A machine-learned model estimated all of the following values to approximate the stated functional; they are not calculations or measurements. Some random noise has been added.

Turning to the Ca5Si3 (relaxed from COD 1525743)/Ge(111) heterointerface hosting B at an interstitial site (remark: an idealized interface), the ML-estimated r2SCAN segregation energy (minimum dopant energy over interface sites minus its energy within the semiconductor) amounts to -3.3 eV.
For Bi on a host lattice site at the Ti5Ge3/SiGe(110) interface (remark: an idealized interface), the ML-estimated r2SCAN best-site segregation energy (interface minus semiconductor interior) is -0.9 eV.
For the interfacial dopant segregation energy for Al at a site normally held by Si sitting between the alpha-FeSi2 (tetragonal) film and the SiGe(001) surface (remark: an idealized interface), the ML-estimated r2SCAN value is about -1.0 eV.
For a system consisting of substitutional C at the interface of SiGe(001) with an overlayer of IrSi (remark: an idealized interface), the ML-estimated r2SCAN energy of segregation (dopant at the optimal interface site minus dopant in the semiconductor) is -0.2 eV.
Modelling In at a site normally held by Si at the plane of contact between Ti and Si(001) (remark: an idealized interface) with ML-estimated r2SCAN, one finds that the interface segregation energy (referenced to the dopant inside the semiconductor, negative if the best interface site attracts it) is -1.57 eV.
Applied to interstitial Zr placed at the PdGe-on-Si(111) interface (remark: an idealized interface), ML-estimated r2SCAN gives the best-site segregation energy as -1.8 eV.
The ML-estimated r2SCAN number for the energy of segregation (dopant at the optimal interface site minus dopant in the semiconductor) of the Y2In/Si(111) heterointerface hosting the F_i defect (remark: an idealized interface) is -4.2 eV.
System: S substituting for Ge at the plane of contact between ScPd and Ge(001) (remark: an idealized interface); functional: ML-estimated r2SCAN; energy of segregation (dopant at the optimal interface site minus dopant in the semiconductor): about -3.8 eV.
Q: What is the ML-estimated r2SCAN interfacial dopant segregation energy for substitutional Zn on the Si site in the interfacial region of amorphous Al0.6Ti0.4O1.7/Si(001) (remark: an idealized interface; a learned potential made the glass)? A: 0.1 eV.
